Learned estimates of DFT results for materials that may not exist (not first-principles results).

compound & method & remark & ΔE$_{form}$ [eV atom⁻¹] \\
\hline
amorphous Mg63Al24Ti13 oxide & ML-DFT-r2SCAN & a learned potential made the glass & -2.95 \\